Estimates, from a fitted model

# ML-estimated band gap [eV]; ML-estimated heat conductivity [W/(m K)]; ML-estimated atomic volume [Å³/atom]; ML-estimated highest optical mode frequency [cm⁻¹]
lithium gallium arsenide Li₃GaAs₂ is 1.48, 4.82, 17.70, 380
As₀.₁₆P₁.₈₄ is 0.46, 8.6, 20.2, 500
K4SiS4 (P-43n) is 3.52, 0.96, 28.3, 560
lithium zinc cadmium phosphide LiZn₀.₉₉Cd₀.₀₁P is 2.08, 6.9, 16.08, 380
manganese tin sulfide Mn₀.₉₉Sn₀.₀₁S is 3.13, 4.39, 19.74, 270
Rb₂AgBiBr₂.₉I₃.₁ is 2.01, 0.304, 38.7, 170
KSnAu₀.₉₄In₀.₀₆S₃ is 2.27, 0.73, 26.8, 380
Gd0.92Nd0.08CuS2 is 2.11, 0.95, 19.13, 330